Estimates, from a fitted model

ML-estimated band-gap energy [eV]
Nd$_2$Co$_3$Se$_6$ (neodymium cobalt selenide): 0.63
Rb$_{2.25}$Ag$_{0.75}$Ta$_2$AsS$_{11}$: 1.99
ordered AgS$_{1.5}$Se$_{0.5}$: 1.85
Ag6AsSe5Br: 1.04
PbHgSe$_2$ (lead mercury selenide): 0.90
Ba$_{0.47}$Sr$_{1.53}$ZnWO$_6$: 3.62
Ca$_2$SeO: 4.15
Cs$_{0.5}$Rb$_{0.5}$Tl$_{0.84}$Cl$_3$ (cesium rubidium thallium chloride): 2.70
Y3GaTeO9: 4.53
Li$_{0.8}$Zn$_{0.2}$Ge$_{1.69}$Ga$_{0.31}$N$_3$: 3.56
K9EuSe3Br3Cl3: 2.46
Ba$_{0.8}$Zn$_{0.2}$CuSeF: 2.65
ZnV$_{1.84}$Sb$_{0.16}$O$_6$: 2.17
Rb5Li6B10.56Ti0.44O22: 4.64
CsAuBr4: 1.90
Ca0.69La0.31MnO3: 1.62
NaYTe$_2$ (sodium yttrium telluride): 2.29
Cu$_2$Zn$_{0.99}$Sn$_{1.01}$SSe$_3$: 1.16
Sn$_6$H$_2$O$_{13}$: 3.70
Cs$_2$Hg$_3$Br$_8$ (cesium mercury bromide) (Cm): 3.06
InTe3Zn4: 1.36
La$_3$(BO$_3$)Se$_3$: 2.05
CsPbBr$_{2.53}$Cl$_{0.47}$: 2.45
HoTe$_3$Ga: 0.81